Estimated by a model fitted to DFT

TaO2(100) (P42/mnm) on top of ZrSi(001) (Cmcm); ML-predicted r2SCAN+rVV10; work of separation: 2.12 J/m²
ZrTe2(0001) (P-3m1) on top of Mg3Sb2(0001) (P-3m1); ML-predicted r2SCAN+rVV10 (remark: this method failed a lab check: work of separation); work of separation: 0.56 J/m²
HoRh(110) (Pm-3m) on top of LiI(110) (Fm-3m); ML-predicted r2SCAN+rVV10 (remark: this method failed a lab check: work of separation); work of separation: 0.81 J/m²
ErMg(100) (Pm-3m) on top of SrAgP(10-10) (P63/mmc); ML-predicted r2SCAN+rVV10 (remark: this method failed a lab check: work of separation); work of separation: 1.77 J/m²
Ge(110) (Fd-3m) on top of TiNiSn(100) (F-43m); ML-predicted r2SCAN+rVV10; work of separation: 2.31 J/m²
Nb2GaC(0001) (P63/mmc) on top of LiPb(11-20) (R-3m); ML-predicted r2SCAN+rVV10; work of separation: 2.42 J/m²
NbTe2(20-1) (C2/m) on top of CuS(0001) (P63/mmc); ML-predicted r2SCAN+rVV10; work of separation: 0.99 J/m²
MoP(10-10) (P-6m2) on top of RbHoSe2(11-20) (R-3m); ML-predicted r2SCAN+rVV10 (remark: this method failed a lab check: work of separation); work of separation: 0.78 J/m²
Fm-3m Rb2Te(110) on R-3c GaF3(10-14); ML-predicted r2SCAN+rVV10; work of separation: 0.81 J/m²
TaO2(110) (P42/mnm) on top of Na(100) (Im-3m); ML-predicted r2SCAN+rVV10; work of separation: 0.91 J/m²
HfN(100) (Fm-3m) on top of LaSb(100) (Fm-3m); ML-predicted r2SCAN+rVV10; work of separation: 1.37 J/m²
La(110) (Fm-3m) on top of Ge2ON2(110) (Cmc21); ML-predicted r2SCAN+rVV10 (remark: this method failed a lab check: work of separation); work of separation: 3.67 J/m²